Calculated results with some random noise added

compound, system, method, remark, Eb (energy released on pairing) for (Ba_Hf–W_Hf)^3+ formed from Ba_Hf^1+ + W_Hf^2+ [eV]
monoclinic hafnium dioxide, Ba_Hf-W_Hf, approximate hybrid DFT (HSE06), the host may rearrange around Ba_Hf–W_Hf(+3); the host may rearrange around Ba_Hf(+1); a lower state of Ba_Hf(+1) may be missing, -0.57